Estimated by a model fitted to DFT

[estimated HSE06] aluminum oxide (space group C2/m), Co hopping between interstitial positions, θ-phase, q = +3: migration barrier = 1.35 eV
[estimated r2SCAN] titanium dioxide (space group P4_2/mnm), P hopping between interstitial positions, rutile, q = -1: migration barrier = 1.25 eV
[ML-r2SCAN] GaSb (space group F-43m), F migration by the interstitial mechanism, zinc-blende, charge -1: migration barrier = 0.93 eV
[ML-r2SCAN] ZrO2 (space group P21/c), Ge migration by the interstitial mechanism, monoclinic, charge -2: migration barrier = 1.92 eV
[ML-estimated HSE06] silicon carbide (space group F-43m), Re hopping between interstitial positions, 3C, q = +1: migration barrier = 2.45 eV
[estimated r2SCAN] germania (space group P3_121), Mo hopping between interstitial positions, α-quartz, q = +2: migration barrier = 1.34 eV
[estimated HSE06] hafnia (space group P2_1/c), W hopping between interstitial positions, monoclinic, q = +1: migration barrier = 3.06 eV
[estimated r2SCAN] C (space group Fd-3m), Mn migration by the vacancy mechanism, diamond-cubic, on C's site, paired with a vacancy of C, charge -1: migration barrier = 7.14 eV